According to ML-r²SCAN+D3, melt-quenched amorphous germanium-antimony-tellurium (13 at.% Ge, 20 at.% Sb and 67 at.% Te) (remark: a learned potential made the glass) has a predicted band gap (tail states excluded) of 0.91 eV.

According to ML-r2SCAN, SiAlLaON glass (19.8 at.% Si, 19.4 at.% Al, 1.2 at.% La, 38.2 at.% O and 21.5 at.% N) (remark: a learned potential made the glass) has a predicted E_gap (incl. tail states) of 3.29 eV.

At the ML-HSE06 level, amorphous Sb81Ta11Mg8 oxide (remark: a learned potential made the glass) shows a predicted E_gap (incl. tail states) of 3.63 eV.

According to ML-HSE06, melt-quenched amorphous germanium-silicon-selenium (8 at.% Ge, 18 at.% Si and 74 at.% Se) (remark: a learned potential made the glass) has a predicted band gap (tail states excluded) of 2.59 eV.

At the ML-HSE06 level, melt-quenched amorphous La20.6Si11.8Ta5.7O47.6N14.2 (remark: a learned potential made the glass) shows a predicted E_gap (incl. tail states) of 4.15 eV.

According to ML-r2SCAN, melt-quenched amorphous Sr30.8Si7.3Ta4.7O57.2 (remark: a learned potential made the glass) has a predicted E_gap (incl. tail states) of 3.62 eV.

At the ML-r2SCAN level, melt-quenched amorphous Si26Ta6.9Al3.3O43.4N20.4 (remark: a learned potential made the glass) shows a predicted E_gap (incl. tail states) of 2.51 eV.

At the ML-HSE06 level, amorphous Si39Y33Sc28 oxynitride with 21% N (remark: a learned potential made the glass) shows a predicted E_gap (incl. tail states) of 4.39 eV.

According to ML-HSE06, melt-quenched amorphous Si16.3Sr14.7Al8.7O60.3 (remark: a learned potential made the glass) has a predicted E_gap (incl. tail states) of 5.31 eV.

At the ML-HSE06 level, melt-quenched amorphous arsenic-tellurium-sulfur (10 at.% As, 28 at.% Te and 62 at.% S) (remark: a learned potential made the glass) shows a predicted band gap (tail states excluded) of 1.93 eV.

According to ML-r2SCAN, melt-quenched amorphous Si17.8Sr10.8Al10O61.4 (remark: a learned potential made the glass) has a predicted E_gap (incl. tail states) of 4.34 eV.

At the ML-HSE06 level, amorphous As24Si4Se72 (remark: a learned potential made the glass) shows a predicted band gap (tail states excluded) of 2.24 eV.

At the ML-HSE06 level, Si-Y-Ti-O glass (cation ratio Si:Y:Ti = 84:12:4) (remark: a learned potential made the glass) shows a predicted E_gap (incl. tail states) of 5.25 eV.

At the ML-HSE06 level, SiAlON glass (28.2 at.% Si, 11 at.% Al, 36.5 at.% O and 24.3 at.% N) (remark: a learned potential made the glass) shows a predicted E_gap (incl. tail states) of 4.58 eV.

At the ML-HSE06 level, melt-quenched amorphous gallium-germanium-tellurium-selenium (7 at.% Ga, 16 at.% Ge, 57 at.% Te and 20 at.% Se) (remark: a learned potential made the glass) shows a predicted band gap (tail states excluded) of 1.42 eV.

According to ML-HSE06, amorphous As63Y30Sc7 oxynitride with 21% N (remark: a learned potential made the glass) has a predicted E_gap (incl. tail states) of 3.82 eV.

At the ML-r2SCAN level, amorphous Mg67Si33 oxynitride with 39% N (remark: a learned potential made the glass) shows a predicted E_gap (incl. tail states) of 2.80 eV.

According to ML-HSE06, amorphous Ta88Mg12 oxide (remark: a learned potential made the glass) has a predicted E_gap (incl. tail states) of 4.56 eV.

According to ML-r2SCAN, melt-quenched amorphous Si26.3Mg14.8O41.8N17.1 (remark: a learned potential made the glass) has a predicted E_gap (incl. tail states) of 3.42 eV.

At the ML-HSE06 level, melt-quenched amorphous Y20.3Si13.4Ti4.6O52.5N9.3 (remark: a learned potential made the glass) shows a predicted E_gap (incl. tail states) of 3.92 eV.

According to ML-HSE06, amorphous Si55Sc45 oxide (remark: a learned potential made the glass) has a predicted E_gap (incl. tail states) of 5.58 eV.

According to ML-HSE06, melt-quenched amorphous antimony-selenium-sulfur (25 at.% Sb, 55 at.% Se and 20 at.% S) (remark: a learned potential made the glass) has a predicted band gap (tail states excluded) of 1.53 eV.

According to ML-r2SCAN, amorphous Si93Sc7 oxynitride with 30% N (remark: a learned potential made the glass) has a predicted E_gap (incl. tail states) of 3.30 eV.

At the ML-r2SCAN level, amorphous Si63Sc37 oxynitride with 21% N (remark: a learned potential made the glass) shows a predicted E_gap (incl. tail states) of 3.35 eV.